* bcc Ta, Sn at infinite dilution: ML-r2SCAN ΔH_sol (elemental solute reference) -0.36 eV
* orthorhombic SrSnO3(010) covered by cubic K(110): ML-r2SCAN+rVV10 (remark: this method failed a lab check) work of separation 1.49 J/m²
* AgGaPo2 [P3m1], (11-20) surface: ML-r2SCAN+rVV10 workfunction 4.66 eV
* InxAl1−xP (x = 0.625)–InxAl1−xAs (x = 0.4375) heterointerface, pseudomorphic on InP(110): ML-HSE06+SOC (remark: this method failed a lab check) conduction band offset of the second layer with respect to the first layer -0.05 eV